Approximate values: calculated results with some random noise added.

Approximate r2SCAN top of the highest hop in which the guest moves for migration of the Si_Au–v_Au pair in gold (Au) (#225, fcc): about 0.4 eV.
Property: binding energy (positive if they attract) (between neutral defects); system: Y on Zr's site next to interstitial H in monoclinic ZrO2 (P21/c); approximate HSE06 value: about 5.06 eV.
When the H-Si pair (H_i–Si_Ga) in cubic gallium monophosphide is treated with approximate r2SCAN, the metastable transition level above valence band (+2/+1) is 0.46 eV.
With the approximate HSE06 functional, the binding energy (positive if they attract) (between neutral defects) for the Ti-C pair (Ti_Hf–C_O) in hafnium zirconate (HfZrO4) (#7, ordered alloy) works out to 0.9 eV.
Approximate r2SCAN | a Σ27(115) grain boundary in Cu with S for its tight atom | segregation energy per defect | -0.1 eV
Within approximate r2SCAN, the transition level above valence band (-1/-2) for the vacancy-Ga pair (v_N–Ga_Al) in wurtzite aluminium nitride (#186) comes to about 4.51 eV.
This section concerns the P-B pair (P_Si–B_Si) in β-trisilicon tetranitride, whose binding energy (positive if they attract) (B_Si(-1) + P_Si(+1) → B_Si–P_Si(0)) in approximate r2SCAN is about 0.61 eV.
Q: What is the approximate r2SCAN+rVV10 unrelaxed work of separation for monolayer TiS3 on NbC(100) (remark: the sheet didn't stay whole)? A: about 0.73 J/m².
We report the approximate r2SCAN with HSE06 band edges hole barrier for Ge(110) with a Bi overlayer as about 0.15 eV.
Based on approximate HSE06, the binding energy (positive if they attract) (between neutral defects) for the O-F pair (O_S–F_S) in 2H-moly disulfide is estimated at 1.13 eV.
Q: What is the approximate r2SCAN with HSE06 band edges electron barrier for c-BN(001) with an AgZn overlayer (remark: this method failed its lab check)? A: about 2.54 eV.
